ML estimates for materials that may not exist (not calculations)

ML-r²SCAN with HSE06 band edges run on GaN(10-10) contacted by HfSn (remark: this method failed a lab check) finished: Schottky barrier Φn = 0.51 eV
ML-r²SCAN with hybrid band edges run on SiGe covered by B0.8Mg0.2O1.4 (remark: a learned potential made the glass; this method failed a lab check) finished: CBO (insulator relative to the semiconductor) = 3.62 eV
ML-r²SCAN run on hexagonal Be4PoSe3 in P-6m2 finished: modulus of rigidity (G) = 47.2 GPa
ML-r²SCAN with HSE06's shift run on amorphous In55Ni45 oxide (remark: a learned potential made the glass; this method failed a lab check) finished: estimated Eg (Tauc) = 2.29 eV
ML-r²SCAN+rVV10 run on Pt(111) on Al-ended Ti2AlN(0001) (211 MAX structure) (remark: this method failed a lab check) finished: interfacial cleavage energy = 4.99 J/m²
ML-r²SCAN with HSE06's shift run on amorphous Si62B31P7 oxide (remark: a learned potential made the glass; this method failed a lab check) finished: estimated Eg (Tauc) = 8.13 eV
ML-r²SCAN+rVV10 with HSE06 band edges run on ZnS in P6422, interstitial H, in the growth that favours it most (remark: further charges may be stable) finished: formation energy for EF in the middle of the band gap = 1.86 eV
ML-r²SCAN run on monoclinic strontium beryllium oxide (SrBe4O5) in P21/c finished: static dielectric constant ε0 = 9.7
ML-r²SCAN run on cubic intermetallic TaNbPdFe in F-43m finished: estimated energy gap = 0.00 eV
ML-r²SCAN run on La6Mg23Sb in P-4m2, (001) surface finished: surface formation energy = 0.82 J/m²
ML-r²SCAN+rVV10 run on orthorhombic ordered Sr0.25Ba0.75Te in Cmmm, T/K = 300 finished: lattice thermal conductivity without isotope scattering = 5.9 W/(m K)
ML-r²SCAN run on orthorhombic intermetallic Ti3Re2Cu in Cmc21, Cu_Ti + Ti_Cu antisite pair, charge: 0 finished: antisite pair formation energy (nearby sites) = 1.25 eV
ML-r²SCAN+U and HSE06 run on monoclinic Fe6Y8SmNdO24 in C2/c finished: static dielectric constant ε0 = 25.0
ML-r²SCAN+rVV10 with HSE06 band edges run on P63/mmc CuAlO2(10-10) on Pnma BaBr2(001) finished: valence band step from the substrate to the film = 0.65 eV
ML-r²SCAN+rVV10 run on monoclinic SnCdAg2Te3O in Cm, T/K = 300 finished: lattice thermal conductivity without isotope scattering = 0.62 W/(m K)
ML-r²SCAN+rVV10 run on PbI2 monolayer in contact with Mo(110) finished: unrelaxed separation energy per unit area = 2.13 J/m²
ML-r²SCAN run on monoclinic TiGeC in C2/c, (22-1) slab finished: work function = 4.27 eV
ML-r²SCAN run on triclinic AlPSeS3 in P1 finished: modulus of rigidity (G) = 16.4 GPa
ML-r²SCAN+rVV10 run on Zn(0001)/MoN(10−11) (remark: this method failed a lab check) finished: interfacial cleavage energy = 2.12 J/m²
ML-r²SCAN+rVV10 with HSE06 band edges run on Li(100) [Im-3m]/BaAl2O4(0001) [P6322] interface (remark: this method failed a lab check) finished: Schottky barrier Φn = 0.44 eV
ML-r²SCAN+rVV10 run on Cs2KAu3As2 in R-3m finished: bulk modulus = 24.9 GPa
ML-r²SCAN+rVV10 run on tetragonal CsFrBr2Cl4 in P-4m2 finished: mh* = 3.4 m_e
ML-r²SCAN with HSE06's shift run on a-As56Ge14S30 (remark: a learned potential made the glass; this method failed a lab check) finished: estimated Eg (Tauc) = 1.20 eV
ML-r²SCAN run on trigonal barium vanadium chromium oxide (Ba2V2CrO10) in P-31m (remark: without LO-TO splitting) finished: highest phonon wavenumber at q = 0 (without LO–TO splitting) = 921 1/cm